Machine-learning estimates, not calculations

surrogate HSE06 run on β-Si3N4, Sr on Si's site next to interstitial Fe (remark: shallow levels aren't counted) finished: transition level above valence band (+2/+1) = 0.64 eV
ML-HSE06 run on wurtzite BeO (P63mc), substitutional Ca on the Be site next to substitutional In on the Be site (remark: shallow levels aren't counted) finished: transition level above valence band (+2/+1) = 0.14 eV
ML-HSE06 run on bulk 2H-WSe2, nearest-neighbour configuration of Ta at a site normally held by W and Ti on the W sublattice (remark: shallow levels aren't counted) finished: transition level above valence band (-2/-3) = 1.17 eV
ML-predicted HSE06 run on zinc-blende ZnTe, F on Te's site next to Sn on Zn's site (remark: shallow levels aren't counted) finished: (+3/+1) level measured from the valence band maximum = 0.28 eV
ML-predicted HSE06 run on alpha-Al2O3, chlorine on the oxygen site paired with oxygen substituting for aluminum (remark: shallow levels aren't counted) finished: (-1/-2) level measured from the valence band maximum = 4.83 eV
ML-predicted HSE06 run on zircon, ZrSiO4, Sc on Si's site next to interstitial H (remark: shallow levels aren't counted) finished: +1/0 thermodynamic level (from VBM) = 0.41 eV
surrogate HSE06 run on monoclinic ZrO2, C_Zr substitutional defect and Sn substituting for Zr on neighbouring sites (remark: shallow levels aren't counted) finished: thermodynamic charge transition level (+1/0) from the valence band = 0.87 eV
ML-estimated HSE06 run on ferroelectric orthorhombic HfO2, Al_Hf-Mn_Hf pair (remark: shallow levels aren't counted) finished: +2/+1 level relative to the VBM = 0.68 eV
ML-HSE06 run on rock-salt MgO, C_Mg-Na_Mg pair (remark: shallow levels aren't counted) finished: -1/-2 level relative to the VBM = 5.95 eV
estimated HSE06 run on Hf0.5Zr0.5O2 in hafnia's polar orthorhombic form, with Hf and Zr in alternate (001) planes, complex of C in place of one O atom and a Fe_Zr substitution (remark: shallow levels aren't counted) finished: +5/+4 charge-state transition energy above the VBM = 1.81 eV
ML-predicted HSE06 run on α-quartz SiO2 (P3221), substitutional Zn on the Si sublattice next to a Be atom at an interstitial site (remark: shallow levels aren't counted) finished: +1/0 charge-state transition energy above the VBM = 2.4 eV
ML-predicted HSE06 run on gallium arsenide (GaAs), pair made of a Mo atom occupying a Ga lattice site and a vanadium interstitial (remark: shallow levels aren't counted) finished: acceptor ionization energy (0/-) = 1.32 eV
ML-predicted HSE06 run on cubic BN, first-neighbour pair formed by Hf on the B sublattice and Ge substituting for B (remark: shallow levels aren't counted) finished: position of the -1/-2 level above the VBM = 5.67 eV
ML-predicted HSE06 run on rutile GeO2, Be on Ge's site next to N on O's site (remark: shallow levels aren't counted) finished: E(-2/-3) − E_VBM = 3.59 eV
estimated HSE06 run on wurtzite AlN (P63mc), first-neighbour pair formed by a vacancy left by a missing Al atom and one K atom in place of a host Al atom (remark: shallow levels aren't counted) finished: thermodynamic -1/-2 level above the valence band = 2.59 eV
ML-predicted HSE06 run on 2H-MoS2 (P63/mmc), Be substituting for Mo as a nearest neighbour of Ga at a site normally held by Mo (remark: shallow levels aren't counted) finished: (-2/-3) level measured from the valence band maximum = 1.1 eV